formula & space group & system & theory & remark & result \\
\hline
CsF (100)/La$_{4}$Ti$_{3}$O$_{12}$ (10-14) & - & - & ML-r2SCAN+rVV10 & - & interfacial dipole energy -2.07 eV \\
hexagonal HfTiP$_{2}$ & No. 187 & - & ML-r2SCAN & - & ρλ along the most favorable axis 24.2 ×10⁻¹⁶ Ω m² \\
orthorhombic Pd$_{5}$SnAu$_{6}$ & No. 71 & - & ML-r2SCAN & - & imaginary part of the interband dielectric function at 1.5 eV 19.3 \\
Rb2ZnS2 & Ibam & - & ML-r2SCAN + spin-orbit coupling & - & valence-band spin splitting 0.00 meV \\
monoclinic Ba$_{2}$NdMoO$_{6}$ & No. 12 & - & ML-HSE06, on the structure from r2SCAN+U, of the electrons alone, at long wavelengths & - & birefringence magnitude 0.031 \\
monoclinic BaSiBi$_{2}$ & No. 4 & - & ML-r2SCAN & - & inverse volume compressibility 30 GPa \\
monoclinic BaGdF$_{5}$ (barium gadolinium fluoride) & No. 15 & - & ML-r2SCAN & - & ρ$_{calc}$ 6.13 g/cm3 \\
rhombohedral Ba$_{2}$Re$_{6}$O$_{11}$ & No. 167 & - & ML-HSE06 & - & estimated E$_{g}$^dir (with SOC) 2.08 eV \\
monoclinic La$_{2}$Mg$_{4}$In$_{3}$Co$_{10}$Ag & No. 11 & - & ML-r2SCAN & - & real part of the dielectric function at 633 nm -2.9 \\
tetragonal AgZn$_{2}$GaS$_{4}$ & No. 121 & - & ML-r2SCAN & - & highest longitudinal piezoelectric charge constant d 2.0 pC/N \\
CuSbTe & P21/c & - & ML-r2SCAN & - & visible light transmission (VLT) through a 10 nm film 23.5 % \\
orthorhombic BiSbS$_{3}$ & No. 62 & antisite S on the Sb sublattice & ML-r2SCAN+rVV10 with HSE06 band edges & further charges may be stable & donor ionization energy (+/0) 0.87 eV \\